compound  symmetry  system  method  result
CaO₈V₂Zn₂  P-1, triclinic  at a temperature of 300 K  ML-r²SCAN  phonon frequency at which cumulative κ_lat reaches 90% of the total 181 cm^-1
Ca₂SnO₄(010)/SrBr₂(100) interface  -  -  ML-r2SCAN+rVV10 with HSE06 band edges  electron barrier from the substrate into the film -1.4 eV
Ag₄Au₃Pd₂V₃  P4mm, tetragonal  -  ML-r²SCAN  net spin moment 0.00 Bohr magnetons per atom
SrIrO4  I41/a  -  ML-r²SCAN  electronic polarizability 12 Å³ per formula unit